- K₂CeBr₄Cl₂ (I4̄2d, tetragonal): ML-r2SCAN+rVV10 estimated band gap Eg 1.37 eV
- Ag₇PbCr₈Hf₈S₃₂ (Fmm2, orthorhombic): ML-r²SCAN estimated band gap Eg 0.00 eV